Estimates, from a fitted model

compound | ML-estimated room-temperature thermal conductivity [W/(m K)]
Mn2ZnBaS4, 1.41
LiBeHg, 37.4
V3Ge6Ni, 2.75
orthorhombic Au1.88Lu0.12O3 (Fdd2), 7.4
H3KO4Pb, 1.48
Cu6PbCl6N4, 0.96
trigonal Rb3Bi2I6Cl3 (P-3m1), 0.245
H2IrSe3, 3.53
VAg3Se4, 0.75
PrNiAs, 7.7
Ba3AuSe4F, 0.66
Pt0.06Pb0.94F2, 0.89
Ag0.9Li0.1AlTe2, 0.90
PbZr0.95Ti0.05O3, 1.70
Ba4Mo0.03Pt0.97O6, 1.53
Ca3P4In2, 2.59
Nd2Co2GeO7, 2.36
C3N, 36.4
hexagonal FeCd6Bi2 (P-62m), 9.4
Cu3NbS3.67Se0.33, 3.11
S5Sb2, 1.70
ZrP5, 5.4
Al3GeI9Br2, 0.56
La0.8Y0.2TaO4, 1.84
In0.1854TeZn0.7416, 3.02
tetragonal GeCl2 (P42/mnm), 1.57
CdSiN2, 14.3
LiNdSe2, 1.91
NaAg3Se2, 0.356
As6Cl3Se7Br, 0.88
Mg0.64Ca0.36MoO4, 2.70
P2S3, 2.91